## La6Ni2N (P21/c)
ML-HSE06 hybrid DFT results
predicted bandgap: 0.0 eV

## orthorhombic CaCl₂ (110) deposited on tetragonal CrO₂ (110)
ML-r2SCAN+rVV10 results
remark: this method failed a lab check
interface separation energy: 0.8 J/m2